Values estimated by a neural network for real and hypothetical materials:

formula, method, work of adhesion W_adh for rigid separation [J m⁻²]
monolayer gallium telluride supported on zirconium silicon selenide, ML-r2SCAN+rVV10, 0.28
monolayer palladium diselenide supported on cadmium(10-10), ML-r2SCAN+rVV10, 0.51
monolayer MoSSe (Se side down) supported on zirconium carbide (100), ML-r2SCAN+rVV10, 0.54
monolayer gallium selenide supported on CuZn(110), ML-r2SCAN+rVV10, 0.35
monolayer tin disulfide supported on copper(111), ML-r2SCAN+rVV10, 1.96
monolayer α-In2Se3 (tetrahedral indium down) supported on iridium(100), ML-r2SCAN+rVV10, 2.89
monolayer GeSe on CoSi2(110), ML-r2SCAN+rVV10, 1.85
monolayer MoSSe (S side down) supported on thallium(0001), ML-r2SCAN+rVV10, 0.53